a-Ga0.53Ta0.32Al0.15O0.968N0.568 / ML-DFT (r2SCAN) (remark: a learned potential made the glass) / formation energy -1.96 eV/atom
a-Ge23As16Te61 / ML-r²SCAN+D3 (remark: a learned potential made the glass) / formation energy 0.08 eV/atom
a-Si0.45Y0.44Ti0.11O1.083N0.464 / ML-DFT (r2SCAN) (remark: a learned potential made the glass) / formation energy -2.74 eV/atom
a-Si0.62Al0.33Ti0.05O0.976N0.573 / ML-DFT (r2SCAN) (remark: a learned potential made the glass) / formation energy -2.22 eV/atom
amorphous 52.1GeO2·41.5TiO2·6.4Y2O3 / ML-DFT (r2SCAN) (remark: a learned potential made the glass) / formation energy -2.62 eV/atom
a-Si33As17Te50 / ML-r²SCAN+D3 (remark: a learned potential made the glass) / formation energy 0.04 eV/atom
a-Si0.9Y0.1O1.165N0.523 / ML-DFT (r2SCAN) (remark: a learned potential made the glass) / formation energy -2.32 eV/atom
a-Ge25Sb2Se66S7 / ML-r²SCAN+D3 (remark: a learned potential made the glass) / formation energy -0.14 eV/atom